# Values estimated by a neural network for known or invented materials

- Ge/In₀.₁₈₇₅Al₀.₆₈₇₅Ga₀.₁₂₅P heterostructure on a (001) InP substrate: ML-HSE06 + SOC estimated Eg(In₀.₁₈₇₅Al₀.₆₈₇₅Ga₀.₁₂₅P) 1.55 eV
- In0.3125Al0.6875As/InP on InAs0.375P0.625(001): ML-HSE06 + SOC estimated Eg(InP) 1.25 eV
- AlₓIn₁₋ₓN (x = 0.1875)/In₀.₂₅Al₀.₁₂₅Ga₀.₆₂₅N heterostructure on a (0001) GaN substrate: ML-HSE06 + SOC estimated Eg(In₀.₂₅Al₀.₁₂₅Ga₀.₆₂₅N) 2.48 eV
- Cd₀.₅₆₂₅Mg₀.₄₃₇₅S₀.₃₇₅Se₀.₆₂₅/In₀.₅Ga₀.₅As₀.₃₁₂₅P₀.₆₈₇₅ heterostructure on a (110) InP substrate: ML-HSE06 + SOC estimated Eg(In₀.₅Ga₀.₅As₀.₃₁₂₅P₀.₆₈₇₅) 1.02 eV